Properties predicted by machine learning for materials that may not exist (not calculations):

| crystal | space group | case | functional | result |
|---|---|---|---|---|
| MgAlInGeSbP3 | Cc | (110) surface | an ML model of the study of adsorption in HSE06+D4 (starting from r2SCAN's structures) | energy change on hydrogen adsorption using the HSE06 hybrid functional with Grimme's D4 dispersion -0.13 eV |
| β-potassium borohydride | - | - | ML-r2SCAN meta-GGA | static dielectric constant 4.89 |